These calculated values have been blurred a little, so none is exact

c-Si, substitutional indium on the silicon sublattice paired with nitrogen replacing a silicon atom by approximate HSE06 -> binding energy with the Fermi level at the conduction band's bottom 0.98 eV
bixbyite Y2O3, substitutional germanium on the yttrium sublattice next to germanium on the yttrium site by approximate HSE06 -> 0/-2 level relative to the VBM 4.56 eV
BN, interstitial Cr atoms with charge 0, zinc-blende by approximate r2SCAN (remark: At the highest saddle the closed shell isn't the lowest electronic state) -> activation energy for migration (in all three dimensions) 4.27 eV
NiSi2 (space group Fm-3m), C interstitial, fluorite-type by approximate r2SCAN -> migration barrier (in all three dimensions) 1.24 eV
YOF (space group R-3m), Ga migration by the interstitial mechanism, rhombohedral, charge +3 by approximate r2SCAN (remark: In r2SCAN a form with the displaced host atom further from the guest, or the host further rearranged, lies up to 0.4 eV below the lowest compact form; In r2SCAN the search met a form with two or more host atoms on other elements' sites, 2.1 eV under the path's top) -> hopping barrier for long-range diffusion (within the (0 0 1) plane) 2.14 eV
wurtzite AlN, C-on-N substitution immediately neighbouring the Ge_Al substitutional defect by approximate HSE06 -> neutral-state association energy 4.95 eV
cubic CdTe, complex of a single Cd vacancy and P occupying one Te site at nearest-neighbour separation by approximate HSE06 (remark: P_Te–v_Cd(+3) can rearrange into a lower defect; the host may rearrange around P_Te–v_Cd(+1); P_Te–v_Cd can rearrange into a lower defect) -> distance of the +3/+1 level below the conduction band 0.57 eV
wurtzite GaN (space group P63mc), Mn occupying one Ga site directly beside the Ga interstitial by approximate HSE06 (remark: Mn_Ga–Ga_i(+2) has rearranged away from the named sites) -> association energy for Mn_Ga(-1) + Ga_i(+3) → Mn_Ga–Ga_i(+2) 3.55 eV
bulk 2H-WSe2, substitutional Ta on the W sublattice next to a vacancy on the Se site by approximate HSE06 -> binding energy (Fermi level at the valence band's top) 0.05 eV
zinc-blende InP, Mg on the In site paired with substitutional S on the P sublattice by approximate HSE06 -> binding energy (positive if they attract) (Fermi level at mid-gap) 0.4 eV
4H-SiC (space group P63mc), empty C lattice site and the Sc_Si substitutional defect side by side by approximate HSE06 -> transition level above valence band (-1/-2) 3.17 eV
wurtzite BeO, complex of B on the Be site and B at a Be site by approximate HSE06 -> stabilization energy of the pair in B_Be(-1) + B_Be(-1) → B_Be–B_Be(-2) 0.82 eV
HfZrO4 (space group Pc), He atom at an interstitial site carrying total charge 0, ordered ferroelectric by approximate r2SCAN -> migration enthalpy (within the (0 1 0) plane) 1.55 eV
CuAu-type InGaAs2, one Si atom in place of a host Ga atom in the first coordination shell of substitutional S on the As site, an ordered alloy by approximate HSE06 -> equilibrium binding energy at the valence band's top -0.29 eV
tetragonal SrTiO3, F_O-La_Sr pair by approximate HSE06 (remark: sensitive to the host's soft mode; the perfect host can distort, which the reference lacks) -> pair binding energy at total charge +2 -0.29 eV
α-quartz SiO2, Al on Si's site next to Mg on Si's site by approximate HSE06 (remark: the host may rearrange around Al_Si–Mg_Si(0); the host may rearrange around Mg_Si(0)) -> neutral binding energy 1.47 eV